ML estimates for real and hypothetical materials (not first-principles results):

KDyS2 (space group #166) by ML-r2SCAN meta-GGA -> mh* 0.88 m_0
RbIn3Al4Se8 (space group #1) by ML-r²SCAN+rVV10 -> mh* 0.87 m_0
YSbO3 (space group P21/c) by ML-r²SCAN, averaged at 300 K, over all directions -> avg. mh* 2.05 m_0
CdSiSe2S (space group #20) by ML-r2SCAN meta-GGA -> mh* 1.18 m_0
LaY6MoSi8O28 (space group #1) by ML-r2SCAN meta-GGA -> mh* 28.3 m_0
Ca2Zn2As3 (space group C2/m) by ML-HSE06 with spin-orbit coupling where it matters, averaged at 300 K, over all directions -> average hole effective mass (HSE06) 0.33 m_0
P7H13C9O10 (space group I-4) by ML-r²SCAN+rVV10 -> mh* 6.7 m_0
C2HNaN4O2 (space group P21/c) by ML-r²SCAN+rVV10 -> mh* 12.0 m_0
AlNH3F3 (space group Pbca) by ML-r²SCAN+rVV10 -> mh* 6.5 m_0
Mg3Ni3Fe2O9 (space group #157) by ML-r²SCAN+U -> mh* 3.8 m_0
C4H10O (space group #1) by ML-r²SCAN+rVV10 -> mh* 8.0 m_0
K2Sc2NpS6 (space group #12) by ML-r2SCAN meta-GGA -> mh* 12.9 m_0
C20H18N4O12W2 (space group #2) by ML-r²SCAN+rVV10 -> mh* 11.2 m_0
FrNbF6 (space group #132) by ML-r2SCAN meta-GGA -> mh* 11.7 m_0
K6LiI3Br4 (space group #2) by ML-r²SCAN+rVV10 -> mh* 4.8 m_0
K6PbI8 (space group #40) by ML-r²SCAN+rVV10 -> mh* 3.8 m_0